Properties predicted by machine learning for materials that may not exist (not simulated directly):

Compound  Symmetry  System  Method  Surface energy per unit area [J m-2]
Cs3Sn4Cl12  Im-3m  (110) surface  ML-r2SCAN+rVV10  0.19
FeP3N6  Pa-3, cubic  (100)-oriented surface  ML-r2SCAN  1.46
CsHTe  Pbca, orthorhombic  (010)-oriented surface  ML-r2SCAN+rVV10  0.19
NaTlI4  P21/c, monoclinic  (110)-oriented surface  ML-r2SCAN+rVV10  0.16